Within ML-r²SCAN, YScTe$_2$Se$_2$ (C2/c) (absolute temperature 300 K) is found to have a lattice thermal conductivity without isotope scattering of 1.10 W/m-K. amorphous W$_7$N$_3$ was studied in ML-r²SCAN (remark: a learned potential made the glass; the modulus is about 15% above a fully relaxed glass's), where its elastic modulus equals 237 GPa. Within ML-r2SCAN+rVV10, a Pr$_2$PbO$_3$F$_4$(010) slab (Cc) is found to have an E$_{surf}$ of 0.95 J m⁻². Within ML-HSE06, BaVO$_2$(AsO$_4$) (P2$_1$/c) is found to have an electronic contribution to the dielectric constant of 3.43. Si$_2$In$_7$P$_7$ (R3m) was studied in ML-r²SCAN, where its static dielectric constant ε$_0$ equals 13.3. Within ML-r²SCAN, a Bi$_3$GaTa$_{11}$NbO$_{36}$(010) slab (P1) is found to have an E$_{vac}$ − E$_{VBM}$ of 7.15 eV. amorphous P–Zr–O (22 at.% P, 7.7 at.% Zr and 70.3 at.% O) was studied in ML-r2SCAN with HSE06's shift (remark: a learned potential made the glass; this method failed a lab check), where its estimated E$_{Tauc}$ equals 5.89 eV. amorphous P62Al34Be4 oxide was studied in ML-r2SCAN with HSE06's shift (remark: a learned potential made the glass; this method failed a lab check), where its estimated E$_{Tauc}$ equals 7.37 eV. Within ML-r²SCAN, SrNi2Sn2 (C2/m) is found to have a plasma energy ħω_p of 4.29 eV. Within ML-r2SCAN+D3, amorphous SbTeSe (atomic ratio Sb:Te:Se = 9:38:53) (remark: a learned potential made the glass) is found to have a formation energy per atom of 0.04 eV atom⁻¹. a BiCaLaRu$_4$Si$_4$(100) slab (Cmmm) was studied in ML-r²SCAN, where its WF equals 3.51 eV. a Cs$_4$BaSeBr$_8$(001) slab (P$\bar{1}$) was studied in ML-r²SCAN, where its E$_{vac}$ − E$_{VBM}$ equals 5.48 eV. Within ML-r2SCAN with HSE06 band edges, the point defect $\mathrm{V_{N}}$ in NaC$_4$N$_3$ (P$\bar{1}$) (remark: further charges may be stable) is found to have an ε(0/-) − E$_v$ of 4.03 eV. Within an ML model of a dielectric-dependent hybrid+SOC, β-AlIn0.25Ga0.75O3/β-Al1.5In0.25Ga0.25O3 on β-Ga2O3(−201) (remark: this method failed a lab check) is found to have a valence band lineup (β-AlIn$_{0.25}$Ga$_{0.75}$O$_3$ measured from β-Al$_{1.5}$In$_{0.25}$Ga$_{0.25}$O$_3$) of 0.14 eV. Within ML-r²SCAN, crystalline CaN on ZrO$_2$ (remark: a learned potential made the glass; this method failed a lab check) is found to have an effective work function of 3.61 eV. Within ML-r²SCAN, a Li$_2$RhIn$_8$(102) slab (P4/mmm) is found to have a WF of 3.96 eV. Within ML-r2SCAN with hybrid band edges, an InAs channel with a Hf$_{0.7}$Sc$_{0.3}$O$_{1.13}$N$_{0.48}$ dielectric (remark: a learned potential made the glass; this method failed a lab check) is found to have a conduction-edge offset (barrier for electrons) of 2.73 eV. The point defect $\mathrm{Si_{Al}}$ in AlP (F$\bar{4}$3m) (Δμ at the growth limit of lowest defect ΔH$_f$) was studied in ML-r2SCAN with HSE06 band edges (remark: further charges may be stable), where its energy of defect formation with the Fermi level at the gap centre equals -0.11 eV. Within ML-r²SCAN, the (010) surface of MgBeP4 (Cc) is found to have an E$_{surf}$ of 0.83 J m⁻². Within ML-r2SCAN+rVV10, Rb$_5$BaTlCl$_6$F$_4$ (Pbam) is found to have an elastic shear modulus of 11.4 GPa. Within ML-r2SCAN and r2SCAN+rVV10, PbMo6O12 (R-3) is found to have a static dielectric constant ε$_0$ of 23.1. amorphous Al0.8Sm0.2O1.09N0.27 on InSb was studied in ML-r2SCAN with hybrid band edges (remark: a learned potential made the glass; this method failed a lab check; 4f levels left out), where its conduction-edge offset (barrier for electrons) equals 3.04 eV. Within ML-HSE06+SOC, Hg0.375Cd0.625Te/In0.4375Al0.5625Sb on CdTe(001) (remark: this method failed a lab check) is found to have a valence band lineup (Hg$_{0.375}$Cd$_{0.625}$Te measured from In$_{0.4375}$Al$_{0.5625}$Sb) of -0.27 eV. a Pt$_2$Sc$_2$O$_7$(001) slab (P4/nmm) was studied in ML-r²SCAN, where its E$_{surf}$ equals 1.72 J m⁻².